# Estimates from a network trained on simulations for possibly hypothetical materials

| crystal | space group | case | method | remark | result |
|---|---|---|---|---|---|
| Tm6Lu3I2ClO12 | P4/mmm | at 300 K | ML-DFT (r2SCAN) | - | isotopically pure lattice thermal conductivity 5.3 W/(m K) |
| YWN3 | P21/m | W vacancy | ML-r²SCAN with HSE06 band edges | further charges may be stable | transition level above valence band (0/-1) 2.09 eV |
| Sc15Ge6Bi2Te | Pmn21 | - | ML-DFT (r2SCAN) | - | estimated band gap 0.00 eV |
| Li4Th2I3Br2Cl6F | Cm | - | ML-G0W0 with spin-orbit coupling | - | estimated band gap 5.52 eV |
| Nb5Ag | C2/m | (001) surface | ML-DFT (r2SCAN) | - | work function 4.07 eV |
| LiMg3TlCu2F14 | P21 | - | ML-DFT (r2SCAN) | - | energy of formation -2.86 eV per atom |
| ordered In0.5Sc0.5N | Pmc21 | - | ML-DFT (r2SCAN) | - | mean linear thermal expansion at 300 K 3.5 ppm/K |
| Mo(110)/Si3N4(10−10) (α-silicon nitride structure) interface | - | - | ML-r²SCAN+rVV10 | this method failed a lab check | work of separation 3.30 J/m² |
| CuHg3Te2OsCl9 | Cc | - | ML-r²SCAN+U | - | hole mass 5.5 m_e |
| LiPSeS | Cc | Li vacancy | ML-r²SCAN with HSE06 band edges | further charges may be stable | transition level above valence band (0/-1) 0.44 eV |
| Sr2YWO6 | C2/m | - | ML-r²SCAN+U, with HSE06's ε∞ | - | static permittivity 26.8 |
| Sm3CrO6 | R-3 | - | ML-DFT (r2SCAN) | without LO-TO splitting | top optical phonon 627 cm⁻¹ |